# Predictions of a model fitted to DFT for possibly hypothetical materials

Calculations on amorphous Ta0.7Ga0.3O2.2 on 4H-SiC with ML-r²SCAN with hybrid band edges (remark: a learned potential made the glass; this method failed a lab check) yield a conduction band discontinuity (barrier for electrons) of 0.47 eV.
With ML-r²SCAN with hybrid band edges, we obtain for a-Ta$_{0.6}$S$_{0.4}$O$_{2.3}$ on InAs (remark: a learned potential made the glass; this method failed a lab check) a conduction band discontinuity (barrier for electrons) of 2.80 eV.
With ML-r²SCAN with hybrid band edges, we obtain for a-Ti$_{0.9}$Nb$_{0.1}$O$_{2.05}$ on GaN (remark: a learned potential made the glass; this method failed a lab check) a conduction band discontinuity (barrier for electrons) of 0.62 eV.
With ML-r²SCAN with hybrid band edges, we obtain for a-Al$_{0.9}$Mg$_{0.1}$O$_{0.88}$N$_{0.38}$ on 4H-SiC (remark: a learned potential made the glass; this method failed a lab check) a conduction band discontinuity (barrier for electrons) of 0.50 eV.
With ML-r²SCAN with hybrid band edges, we obtain for amorphous Y0.8Mg0.2O1.4 on GaSb (remark: a learned potential made the glass; this method failed a lab check) a conduction band discontinuity (barrier for electrons) of 2.07 eV.
Calculations on a-CaTiO$_3$ on InP with ML-r²SCAN with hybrid band edges (remark: a learned potential made the glass; this method failed a lab check) yield a conduction band discontinuity (barrier for electrons) of 2.18 eV.
Calculations on a-La$_{0.6}$Hf$_{0.4}$O$_{1.7}$ on GaN with ML-r²SCAN with hybrid band edges (remark: a learned potential made the glass; this method failed a lab check) yield a conduction band discontinuity (barrier for electrons) of 1.83 eV.
Calculations on amorphous Si0.6La0.4O1.8 on Ge with ML-r²SCAN with hybrid band edges (remark: a learned potential made the glass; this method failed a lab check) yield a conduction band discontinuity (barrier for electrons) of 3.70 eV.
With ML-r²SCAN with hybrid band edges, we obtain for a-Ti$_{0.9}$Sr$_{0.1}$O$_{1.9}$ on GaN (remark: a learned potential made the glass; this method failed a lab check) a conduction band discontinuity (barrier for electrons) of 0.78 eV.
Calculations on a-Si$_{0.8}$Al$_{0.2}$O$_{0.76}$N$_{0.76}$ on GaN with ML-r²SCAN with hybrid band edges (remark: a learned potential made the glass; this method failed a lab check) yield a conduction band discontinuity (barrier for electrons) of 2.90 eV.
With ML-r²SCAN with hybrid band edges, we obtain for a-Si$_{0.8}$Tm$_{0.2}$O$_{1.9}$ on GaN (remark: a learned potential made the glass; this method failed a lab check; 4f levels left out) a conduction band discontinuity (barrier for electrons) of 3.56 eV.
With ML-r²SCAN with hybrid band edges, we obtain for a-P$_2$O$_5$ on Si$_3$Ge (remark: a learned potential made the glass; this method failed a lab check) a conduction band discontinuity (barrier for electrons) of 3.97 eV.